formula  space group  case  functional  remark  result
cubic MgPd(110) on a rhombohedral SrCN$_{2}$(01$\bar{1}$2) substrate  -  -  ML-r2SCAN+rVV10 with HSE06 band edges  this method failed a lab check  electron barrier 1.77 eV
YbMn2CrF12  P2/c  -  ML-r2SCAN+U  -  bulk modulus 54 GPa
C14H18Cl2Te2S2  Imm2  -  ML-r2SCAN+rVV10  -  mean electron effective mass 2.19 electron masses
Ga$_{7}$BAs$_{8}$  #8  one boron and one gallium atom with their lattice sites swapped, charge: 0  ML-r2SCAN  -  energy to exchange two nearby atoms 0.35 eV